Surrogate-model predictions

According to estimated HSE06, Be at a site normally held by Ga directly beside Ta occupying one Ga site in beta-Ga2O3 (space group C2/m) (remark: shallow levels aren't counted) has a ε(+2/+1) − E_V of 0.35 eV.
According to surrogate HSE06, the first-neighbour pair formed by C occupying one O site and a vacancy on the Al sublattice in corundum (Al2O3) (remark: shallow levels aren't counted) has a ε(+3/+1) referenced to the valence band edge of 2.32 eV.
According to estimated HSE06, the Cl-on-N substitution immediately neighbouring a single Be interstitial in wurtzite GaN (remark: shallow levels aren't counted) has a transition level above valence band (+2/0) of 3.06 eV.
At the ML-predicted HSE06 level, Ta on Zr's site next to W on Zr's site in monoclinic ZrO2 (remark: shallow levels aren't counted) shows a +3/+2 thermodynamic level (from VBM) of 2.82 eV.
According to surrogate HSE06, a silicon atom occupying an oxygen site next to a hydrogen atom at an interstitial site in monoclinic HfO2 (remark: shallow levels aren't counted) has a thermodynamic charge transition level (+3/+1) from the valence band of 2.58 eV.
According to ML-estimated HSE06, a nearest-neighbor pair of gallium at a silicon site and beryllium on the silicon site in beta-Si3N4 (space group P63/m) (remark: shallow levels aren't counted) has an energy of the 0/-1 transition above the valence band top of 0.66 eV.
At the ML-estimated HSE06 level, Fe substituting for Si directly beside substitutional Nb on the Si site in alpha-quartz SiO2 (remark: shallow levels aren't counted) shows a +2/+1 ionization level above the VBM of 0.05 eV.
According to ML-HSE06, the P_Si-Pt_C complex in 4H-SiC (remark: shallow levels aren't counted) has a ε(0/-1) − E_V of 2.48 eV.